Estimated by a model fitted to DFT

With surrogate DFT-HSE06, we obtain for the As_Ga–Mo_Ga pair in β-Ga2O3 (remark: shallow levels aren't counted) a (4+/3+) transition level below the conduction band of 2.77 eV.
With surrogate DFT-HSE06, we obtain for the As_N–K_i pair in w-AlN (remark: shallow levels aren't counted) a (+/-) transition level below the conduction band of 0.35 eV.
With ML-estimated DFT-HSE06, we obtain for In on Zr's site next to Li on Zr's site in monoclinic ZrO2 [P21/c] (remark: shallow levels aren't counted) a (+/0) donor level below the conduction band of 4.61 eV.
Calculations on the Be_Si–Mg_Si pair in alpha-quartz SiO2 with ML-DFT-HSE06 (remark: shallow levels aren't counted) yield a (+/0) donor level below the conduction band of 6.96 eV.
Calculations on a vacancy of O next to interstitial Ni in hexagonal La2O3 [P-3m1] with estimated DFT-HSE06 (remark: shallow levels aren't counted) yield a (+/0) donor level below the conduction band of 1.28 eV.
Calculations on Ga on Mo's site next to a vacancy of S in 2H-MoS2 [P63/mmc] with ML-DFT-HSE06 (remark: shallow levels aren't counted) yield a (0/-) acceptor level below the conduction band of 0.97 eV.